| Compound | Symmetry | Case | Theory | Remark | Result |
|---|---|---|---|---|---|
| Bi2Pt2Sr | P2_1/m, #11 | - | ML-r2SCAN+rVV10 | - | plasma frequency 3.83 eV |
| Ccce AuSn4(010) on P4/nmm BaZrN2(001) | - | - | ML-r2SCAN+rVV10 with HSE06 band edges | this method failed a lab check | electron Schottky barrier 0.73 eV |
| Sr2OTe | I-42d, #122 | Li incorporated on the Te sublattice | ML-r2SCAN with HSE06 band edges | further charges may be stable | acceptor ionization energy (−/0) 2.82 eV |
| OP | P6_3/mmc, #194 | (0001) surface | ML-r2SCAN | - | workfunction 4.96 eV |
| Nd2InSi2 | Immm | (010) surface | ML-r2SCAN | - | workfunction 3.79 eV |
| amorphous SiO2/HfO2 with an oxide layer of 75% Y and 25% C | - | - | ML-r2SCAN | a learned potential made the glass; this method failed a lab check; the HfO2 is largely crystalline | ΔVth -0.385 V |
| MoWO6 | P-1, #2 | - | ML-r2SCAN | - | static k value 62.6 |
| Co2Fe7Y3 | R-3m, #166 | (01-15) surface | ML-r2SCAN | - | γ_surf 1.83 J m-2 |
| P4/nmm InBi(001) on I-42d AgInSe2(110) | - | - | ML-r2SCAN+rVV10 with HSE06 band edges | this method failed a lab check | electron Schottky barrier -0.02 eV |
| gold(111)/tin disulfide monolayer junction | - | - | ML-r2SCAN+rVV10 | - | unrelaxed W_sep 0.62 J m-2 |
| Ni2Mg5Y4 | P2/m, #10 | - | ML-r2SCAN | - | plasma frequency 3.22 eV |
| Y4N2Te3 | Pnma, #62 | (011) surface, from the bulk band edges | ML-HSE06 | - | ionization potential (IP) 4.85 eV |